Estimated by a model fitted to DFT

estimated HSE06 run on 3C-SiC (space group F-43m), Be interstitial in the first coordination shell of the Li interstitial (remark: shallow levels aren't counted) finished: depth of the +3/+1 level below the CBM = 0.76 eV
estimated HSE06 run on m-HfO2, As replacing an O atom next to interstitial F finished: defect-pair binding energy for As_O(+3) + F_i(-1) → As_O–F_i(+2) = 2.28 eV
ML-HSE06 run on wurtzite GaN, Hf at a Ga site beside a C_Ga substitution finished: neutral-state association energy = 0.73 eV